Estimates for ideal, clean interfaces

fcc Pd(110)/cubic LaRu2(111)
functional: ML-r²SCAN+rVV10
work of separation: 3.78 J/m²

cubic LaRh2(110)/tetragonal VNi3(001)
functional: ML-r²SCAN+rVV10
work of separation: 4.2 J/m²

C2/m CuAl(10-1) on Cmcm CrB(010)
functional: ML-r²SCAN+rVV10
work of separation: 4.09 J/m²

tetragonal InGaP2(001) [zincblende (100)]/cubic SrSe(100)
functional: ML-r²SCAN+rVV10
work of separation: 0.56 J/m²

orthorhombic V3B4(110)/orthorhombic LaRh(010)
functional: ML-r²SCAN+rVV10
work of separation: 2.46 J/m²

cubic RuSi(100)/cubic RuGe(100)
functional: ML-r²SCAN+rVV10
work of separation: 4.55 J/m²

CaCO3(10−14) with a Zr(0001) overlayer
functional: ML-r²SCAN+rVV10
remark: this method failed a lab check: a work of adhesion's change between two substrates
work of separation: 1.1 J/m²

Im-3m Na(100) on Pm-3m TmAu(110)
functional: ML-r²SCAN+rVV10
work of separation: 0.93 J/m²

Pm-3n Nb3Sn(110) on P-4m2 AlInAs2(100) [zincblende (110)]
functional: ML-r²SCAN+rVV10
remark: this method failed a lab check: work of separation
work of separation: 2.62 J/m²

fcc Cu(100)/cubic BeS(110)
functional: ML-r²SCAN+rVV10
remark: this method failed a lab check: work of separation
work of separation: 1 J/m²

CrB-type NiB(010)/orthorhombic RuSb2(110)
functional: ML-r²SCAN+rVV10
remark: this method failed a lab check: work of separation
work of separation: 1.5 J/m²

I4/mmm MoSi2(001) on P6/mmm MgB2(0001)
functional: ML-r²SCAN+rVV10
work of separation: 3.62 J/m²

hexagonal perovskite Ba5Ta4O15(0001)/palmierite-type Ba3P2O8(0001)
functional: ML-r²SCAN+rVV10
work of separation: 1.44 J/m²

Si2N2O(110) with a Ca(111) overlayer
functional: ML-r²SCAN+rVV10
remark: this method failed its lab check
work of separation: 2.44 J/m²

trigonal Co2AlSi2(01-11)/tetragonal Pt3Ge(101)
functional: ML-r²SCAN+rVV10
work of separation: 3.31 J/m²

P-4m2 Ga2AsP(100) [zincblende (110)] on F-43m CdSe(110)
functional: ML-r²SCAN+rVV10
work of separation: 0.59 J/m²

cubic CoAl(110)/cubic YP(100)
functional: ML-r²SCAN+rVV10
work of separation: 1.92 J/m²

B20 PdGa(110)/orthorhombic Pb3O4(100)
functional: ML-r²SCAN+rVV10
remark: this method failed a lab check: work of separation
work of separation: 1.47 J/m²

hexagonal Ti2GaC(0001)/hexagonal CdS(0001)B
functional: ML-r²SCAN+rVV10
remark: this method failed a lab check: work of separation
work of separation: 3.79 J/m²

BiOCl(001) with a Tl(0001) overlayer
functional: ML-r²SCAN+rVV10
remark: this method failed a lab check: a work of adhesion's change between two substrates
work of separation: 0.42 J/m²

C40 NbGe2(10-10)/L10 NbIr(100)
functional: ML-r²SCAN+rVV10
work of separation: 4.54 J/m²

orthorhombic P(010)/SiC(100) (F-43m)
functional: ML-r²SCAN+rVV10
work of separation: 2.59 J/m²

bcc Nb(110)/cubic SrHg(100)
functional: ML-r²SCAN+rVV10
work of separation: 2.2 J/m²

B2 PrMg(100)/cubic YMg(110)
functional: ML-r²SCAN+rVV10
work of separation: 1.6 J/m²